| formula | space group | case | method | remark | result |
|---|---|---|---|---|---|
| crystalline Nb₃MoC₄/alumina gate stack | - | - | ML-DFT-r2SCAN | a learned potential made the glass; this method failed a lab check | effective work function (EWF) 4.10 eV |
| GaPtRu | P4/nmm | - | ML-DFT-r2SCAN | without LO-TO splitting | top zone-centre optical mode 249 cm^-1 |
| Mg2MnVO4 | P2/m | - | ML-PBEsol+U | without LO-TO splitting | top zone-centre optical mode 571 cm^-1 |
| KCeAsS4 | P21 | - | ML-DFT-HSE06 | - | clamped-ion dielectric permittivity ε(∞) 5.17 |
| Ca₆O₁₅SrZr₄ | C222₁ | - | ML-DFT-r2SCAN | - | total (electronic + ionic) dielectric constant 21.9 |
| interface of NaNb₀.₇₅Sb₀.₂₅O₃ with Ba₀.₅Sr₀.₅Zr₀.₇₅Sn₀.₂₅O₃ on KTaO₃(001) | - | - | an ML model of a dielectric-dependent hybrid + SOC | this method failed a lab check | CBM of Ba₀.₅Sr₀.₅Zr₀.₇₅Sn₀.₂₅O₃ relative to NaNb₀.₇₅Sb₀.₂₅O₃ 2.41 eV |
| CoGeMgP₂ | P3̄ | neutral Mg-site vacancy, Mg-rich | ML-DFT-r2SCAN | - | formation enthalpy 2.29 eV |
| a-Ti₀.₄₄La₀.₃₈Ge₀.₁₈O₁.₈₁ | - | - | ML-DFT-HSE06 | a learned potential made the glass | estimated electronic band gap taking tail states into account 4.63 eV |
| AsFO | Pnma | O antisite on the F site, in the growth that favours it most | ML-r²SCAN+rVV10 with HSE06 band edges | further charges may be stable | formation energy with the Fermi level at midgap 0.14 eV |
| titanium nitride (100)/trigonal lanthanum oxide (0001) contact | - | - | ML-r²SCAN+rVV10 with HSE06 band edges | this method failed a lab check | E_c − E_F at the interface 1.29 eV |
| nickel (001) on lanthanum hexaboride (111) | - | - | ML-r²SCAN+rVV10 | this method failed a lab check | work of separation W_sep 3.13 J m⁻² |
| indium antimonide (InSb) | F4̄3m | Fe-for-In substitution, in the growth that favours it most | ML-r²SCAN+rVV10 with HSE06 band edges | further charges may be stable | formation energy with the Fermi level at midgap 1.27 eV |
| CdP4 | P21/c | Si on P's site, in the growth that favours it most | ML-r²SCAN with HSE06 band edges | further charges may be stable | formation energy with the Fermi level at midgap 0.42 eV |
| BaMgPbS₃ | I4mm | temperature: 300 | ML-r²SCAN+rVV10 | - | average LTC at 300 K excluding isotope scattering, from r2SCAN Boltzmann transport calculations 1.33 W m-1 K-1 |
| I4/mcm Mo5Ge3(101) on Pnma SrCaSi(100) | - | - | ML-r²SCAN+rVV10 | this method failed a lab check | work of separation W_sep 1.82 J m⁻² |
| molybdenum (110) on Sn-terminated zirconium tin carbide (0001) | - | - | ML-r²SCAN+rVV10 | this method failed a lab check | work of separation W_sep 3.55 J m⁻² |
| tantalum disulfide/monolayer bismuth selenide contact | - | - | ML-r²SCAN+rVV10 with HSE06 band edges | this method failed a lab check | E_c − E_F at the interface 0.47 eV |
| ruthenium aluminide (110) on Ti-terminated calcium titanate (010) | - | - | ML-r²SCAN+rVV10 with HSE06 band edges | - | E_c − E_F at the interface 0.48 eV |
| Y4RhBi2 | I4/mcm | (102) surface | ML-RPBE | - | ΔE_O (RPBE) -2.91 eV |
| GeHgSe₄Sr | Ama2 | - | ML-r²SCAN+rVV10 | - | ΔE_f -0.92 eV/atom |
| amorphous Si49Ca34Ir17 oxide | - | - | ML-r²SCAN+rVV10 | a learned potential made the glass | density 3.67 g/cc |
| Au₆Mn₃S₈ | R3̄m | (011̄5) face | ML-DFT-r2SCAN | - | work function φ 5.61 eV |
| nickel molybdate (NiMoO₄) | P1̄ | at 300 K | ML-r²SCAN+U | - | isotope-pure lattice thermal conductivity (LTC) 5.6 W m-1 K-1 |
| ZrTaSn | P4/nmm | - | ML-DFT-r2SCAN | - | plasma energy 3.78 eV |